# Properties predicted by machine learning for known or invented materials

## Ti7O8 (space group P-1)
ML-r²SCAN+U results
conduction-band effective mass: 2.19 m₀

## O6OsTh2 (space group No. 173)
ML-DFT-r2SCAN results
conduction-band effective mass: 5.7 m₀

## LaO6Ra2Sb (space group No. 225)
ML-DFT-r2SCAN results
conduction-band effective mass: 0.39 m₀

## C19H16N2OS (space group No. 1)
ML-r²SCAN+rVV10 results
conduction-band effective mass: 6.4 m₀

## Cs2O7SrTa2 (space group No. 139)
ML-DFT-r2SCAN results
conduction-band effective mass: 0.49 m₀

## CdCl2SSn (space group No. 63)
ML-r²SCAN+rVV10 results
conduction-band effective mass: 0.55 m₀

## Si10H9C4Br4 (space group Pc)
ML-r²SCAN+rVV10 results
conduction-band effective mass: 1.58 m₀

## B2Ba2O5 (space group No. 14)
ML-DFT-r2SCAN results
conduction-band effective mass: 0.55 m₀

## Br8Rb2U (space group No. 12)
ML-r²SCAN+rVV10 results
conduction-band effective mass: 17.6 m₀

## AsKNa2O4 (space group No. 31)
ML-DFT-r2SCAN results
conduction-band effective mass: 0.48 m₀

## NdO4Os (space group No. 33)
ML-DFT-r2SCAN results
conduction-band effective mass: 2.31 m₀

## AsBa2Bi2Ca2 (space group No. 2)
ML-r²SCAN+rVV10 results
conduction-band effective mass: 0.52 m₀

## BrClH2Ra2 (space group No. 99)
ML-DFT-r2SCAN results
conduction-band effective mass: 0.49 m₀

## Ag2O4Si (space group No. 70)
ML-DFT-r2SCAN results
conduction-band effective mass: 1.90 m₀

## Cl6LaSc (space group No. 12)
ML-r²SCAN+rVV10 results
conduction-band effective mass: 3.1 m₀

## Hf9MoN18W2 (space group No. 1)
ML-DFT-r2SCAN results
conduction-band effective mass: 1.69 m₀